Calculated results with some random noise added

[approximate HSE06] HfZrO4 (Pc), F on O's site next to N on O's site, an ordered alloy: (+2/0) level measured from the valence band maximum = 1.44 eV